All results below come from a machine-learned surrogate that estimates what the named method would give; none is a calculation or measurement. Some random noise has been added.

According to ML-estimated hybrid DFT (HSE06), the binding energy Eb (neutral pair from neutral constituents, energy cost of separating the pair) for a Pd_i-C_i pair in diamond cubic silicon (Fd-3m) equals 0.92 eV.
We consider the Na_i-F_i associate in silicon, for which the ML-estimated hybrid DFT (HSE06) pair binding energy (> 0 is attractive) for neutral pair from neutral constituents is about 0.6 eV.
For the (Ta_{i}–As_{Ge}) defect complex in zinc-blende Si0.5Ge0.5 (an ordered alloy), ML-estimated hybrid DFT (HSE06) gives the binding energy E_b (neutral pair from neutral constituents, energy released on pairing) as 0.6 eV.
Density functional theory with ML-estimated DFT (r2SCAN) puts the energy of segregation (dopant at the optimal interface site minus dopant in the semiconductor) for substitutional Sn on the Ge site in the interfacial region of TaGe$_2$/Ge(110) (remark: an idealized interface) at about -0.37 eV.
Next is Cd(0001)/B-terminated HfB$_2$(0001) (aluminium diboride structure) with O at a coverage of 1.08 ML between film and substrate (remark: not checked against measurements), where ML-estimated DFT (r2SCAN) puts the relaxed interfacial work of separation at 0.0 J/m^2.
Our ML-estimated hybrid DFT (HSE06) estimate of the binding energy (positive if they attract) (between neutral defects) for the Zr-Ni pair (Zr_i–Ni_i) in zinc-blende gallium antimonide (F-43m) is about 1.2 eV.
Question: For the complex formed by interstitial vanadium and interstitial B in germanium (Ge), what is the binding energy of the complex (neutral defects, positive means attraction) in ML-estimated hybrid DFT (HSE06)? Answer: about 1.9 eV.
Method: ML-estimated hybrid DFT (HSE06); property: E_bind (neutral defects, positive = bound); structure: C on P's site next to Mn on Ga's site in zinc-blende GaP (F-43m); value: 0.6 eV.
The predicted binding energy (positive = bound) for neutral defects for the zinc-tellurium pair (Zn_Si–Te_Si) in diamond cubic Si (Fd-3m), using ML-estimated hybrid DFT (HSE06), is 2.8 eV.
Applied to Cu at an interstitial site placed at the a-Y$_{0.8}$Sr$_{0.2}$O$_{1.4}$-on-Si(001) interface (remark: an idealized interface; a learned potential made the glass), ML-estimated DFT (r2SCAN) gives the energy of segregation (dopant at the optimal interface site minus dopant in the semiconductor) as about 0.0 eV.
